formula, symmetry, functional, estimated derivative of the smallest direct gap with respect to ln V [eV]
Ca3SeO6, "R-3, no. 148", ML-DFT (r2SCAN), -6.8
KAl2SbO6, "P1, no. 1", ML-DFT (r2SCAN), -5.1
Fe3Co2Au5O10F10, C2/c, ML-r2SCAN+U, -1.3
CdZn2N2, "P-3m1, no. 164", ML-DFT (r2SCAN), -3.5